These calculated values have been blurred a little, so none is exact

approximate HSE06 predicts that diffusing Si interstitials, q = 0 in polar orthorhombic HfO2 has a diffusion barrier (along [0 0 1]) of 1.44 eV.